A fitted model's guesses for known or invented materials (not calculations)

* Co2ReGa (P4/mmm): ML-r²SCAN product of bulk resistivity and mean free path (ρ0λ) along the optimal axis 9.8 ×10⁻¹⁶ Ω m²
* Sr₄Mo (Cmmm, orthorhombic): ML-r2SCAN+rVV10 total density of states (TDOS) at EF 0.83 per eV per atom
* Sr2TlSbP (P21/m): ML-r2SCAN+rVV10 DOS at EF with SOC 0.262 per eV per atom
* TiMn8Cr3Os4O24 (R-3m): ML-HSE predicted minimum direct band gap 1.62 eV
* Cu₃Sn₂MoO₆ (C2/m, monoclinic): ML-r2SCAN+U universal elastic anisotropy index 4.3
* ordered K₀.₄Li₀.₆Br (C2/m, monoclinic): ML-r2SCAN+rVV10 shifted to the HSE06 gap reciprocal dispersive power 38.8
* ordered In₀.₇₅Al₀.₂₅N (Cm, monoclinic), V_Al defect: ML-HSE (remark: further charges may be stable) (0/+) thermodynamic transition level below the conduction band edge 0.16 eV
* B₂GaO₃N (I4̄m2, tetragonal): ML-r²SCAN abs(dh) 0.00 pC/N
* Mo₂Pd₃ (C2/m, monoclinic): ML-r²SCAN C12 180 GPa
* V₂CrO₈ (Cm, monoclinic), N_O defect, at the chemical potential limit most favorable to the defect: ML-r2SCAN with HSE06 band edges (remark: further charges may be stable) energy of formation for net charge 0 with the electron chemical potential at the VBM 4.24 eV
* AsWO₅ (C2/c, monoclinic): ML-r²SCAN formation enthalpy with spin-orbit coupling -1.73 eV atom⁻¹
* ScZn₃Ga₇Pb₅O₂₀ (R3m, rhombohedral): ML-r²SCAN largest longitudinal piezoelectric charge coefficient 4.7 pC/N